Estimated by a model fitted to DFT

theta-Al2O3, complex of a vacancy on the Al sublattice and Li at a site normally held by Al at nearest-neighbour separation / surrogate HSE06 / binding energy of the pair in charge state -5: -2.11 eV
rutile GeO2, 1NN complex of an extra K atom between lattice sites with the Li-on-Ge substitution / surrogate HSE06 (remark: shallow levels aren't counted) / energy of the +2/+1 transition above the valence band top: 0.12 eV
monoclinic HfO2, interstitial Ni with one S atom in place of a host O atom as its nearest neighbour / estimated HSE06 (remark: shallow levels aren't counted) / energy of the 0/-1 transition above the valence band top: 5.28 eV
wurtzite GaN, nearest-neighbour pair of a single C interstitial and the Sn-on-Ga substitution / ML-HSE06 / fixed-charge binding energy for Sn_Ga(+1) + C_i(-1) + e⁻ → Sn_Ga–C_i(-1): 0.63 eV
wurtzite AlN [P63mc], Cl on the N site next to an In_Al substitution / ML-HSE06 (remark: shallow levels aren't counted) / E(+1/0) − E_VBM: 4.52 eV
silicon, nearest-neighbor pair of substitutional Pd on the Si sublattice and Ga at a Si site / ML-predicted HSE06 (remark: shallow levels aren't counted) / CBM-referenced depth of ε(+1/0): 0.69 eV
4H-SiC [P63mc], S substituting for C with the Pd-on-Si substitution as its nearest neighbour / estimated HSE06 (remark: shallow levels aren't counted) / thermodynamic charge transition level (+2/+1) from the valence band: 0.17 eV
monoclinic ZrO2, zinc substituting for zirconium beside sodium on the zirconium site / ML-predicted HSE06 (remark: shallow levels aren't counted) / position of the -2/-3 level above the VBM: 1.61 eV
YF3, Pt_i(+4), orthorhombic / surrogate HSE06 / migration barrier: 2.46 eV
Hf0.5Zr0.5O2 in hafnia's polar orthorhombic form, with Hf and Zr in alternate (001) planes, Ta substituting for Zr with the Al_Zr substitutional defect as its nearest neighbour / surrogate HSE06 (remark: shallow levels aren't counted) / transition level above valence band (+2/+1): 0.42 eV
BeO [P63mc], Br interstitial [-1], wurtzite / ML-r2SCAN / long-range migration barrier: 1.85 eV
HfSiO4, Ar(i) in the 0 charge state, zircon-type / surrogate r2SCAN / migration enthalpy: 0.23 eV
β-Si3N4, nearest-neighbour pair of an empty Si lattice site and a single Li interstitial / ML-estimated HSE06 (remark: shallow levels aren't counted) / distance of the 0/-1 level below the conduction band: 4.95 eV
zinc-blende AlAs, substitutional O on the As site immediately neighbouring the Ca_Al substitutional defect / ML-estimated HSE06 / binding energy (positive if they attract) (Fermi level at the valence band's top): 1.4 eV
rock-salt MgO, Ba_Mg with a neighbouring V_Mg with charge -2 / ML-predicted HSE06 / migration barrier: 2.75 eV
fluorite calcium difluoride, substitutional Si impurity at the F site next to a vanadium interstitial defect / ML-predicted DFT-HSE06 / complex binding energy for Si$_{\mathrm{F}}$ (q = -2) + vanadium$_{\mathrm{i}}$ (q = 0) -> (Si$_{\mathrm{F}}$-vanadium$_{\mathrm{i}}$) (q = -2) (positive if bound): 1.14 eV